Ti$_{2}$Pd contact on Ga$_{2}$AsP(001); ML-r2SCAN; energy per unit interface area 0.00 J m-2